Estimates from a network trained on simulations for materials that may not exist (not first-principles results).

[ML-r²SCAN] SrNiIr [Imma, No. 74]: interband ε2 (1.25 eV) = 40.1
[ML-r²SCAN] LaMg2Ni2In2 [R-3m]: interband ε2 (1.25 eV) = 17.9
[ML-r²SCAN] CaAu8Bi3 [R3m, No. 160]: interband ε2 (1.25 eV) = 39.6
[ML-r²SCAN] La3ScNb3ZnOs8 [R3m]: interband ε2 (1.25 eV) = 41.4
[ML-r²SCAN] ZnCoPd [Cmcm, No. 63]: interband ε2 (1.25 eV) = 31.4
[ML-r²SCAN] Ti2TaMn3 [P4/mmm, No. 123]: interband ε2 (1.25 eV) = 19.3
[ML-r²SCAN] Hf2OGe [P4/mmm, No. 123]: interband ε2 (1.25 eV) = 23.4
[ML-r²SCAN] Zr4ZnGeC2 [P-6m2]: interband ε2 (1.25 eV) = 27.9